Estimated by a model fitted to DFT

[ML-predicted r2SCAN+rVV10] MoP(10-10)/Cs(100) interface: ideal work of separation = 1.1 J/m²
[ML-predicted r2SCAN+rVV10] Mo(110) on Ca-ended CaTiO3(010) (orthorhombic perovskite structure) (remark: this method failed a lab check: a work of adhesion's change between two substrates): ideal work of separation = 1.4 J/m²
[ML-predicted r2SCAN+rVV10] ZrN(100)/HfB12(100) interface: ideal work of separation = 2.9 J/m²
[ML-predicted r2SCAN+rVV10] Th(111)/ScPt3(111) interface: ideal work of separation = 3.8 J/m²
[ML-predicted r2SCAN+rVV10] ZrB12(100)/Ti5Al2C3(0001) interface: ideal work of separation = 5.1 J/m²